These calculated values have been blurred a little, so none is exact

1. diamond cubic Si (Fd-3m), Al on Si's site next to Ge on Si's site: approximate HSE06 E_bind for Al_Si⁻¹ + Ge_Si⁰ -> (Al_Si-Ge_Si)⁻¹ (positive = bound) -0.01 eV
2. monoclinic HfO2 (P21/c), La on Hf's site next to interstitial F: approximate HSE06 (remark: the host may rearrange around La_Hf–F_i(0)) (0/-2) charge transition level above the VBM 1.93 eV
3. 4H-SiC (P63mc), defect pair of a F substitutional on C and a Si vacancy (F_C–V_Si): approximate HSE06 (0/-1) charge transition level above the VBM 2.36 eV
4. alpha-GaN, defect pair of a B substitutional on Ga and a native Ga interstitial (B_Ga–Ga_i): approximate HSE06 (remark: the host may rearrange around B_Ga–Ga_i(-1)) (0/-1) charge transition level above the VBM 3.46 eV